Estimates, from a fitted model

Table. ML-estimated bulk modulus B [GPa].
Yb2InGe1.7Si0.3: 68
Ta3Te4: 56
Ir0.8Ru0.2 (space group P63/mmc): 338
BYSe3 (space group R-3c): 50
Ag4P4BrNO6: 42.1
Mg5P3O12.81Cl0.19H0.3: 100
CaMn2: 59
Ru2O3: 275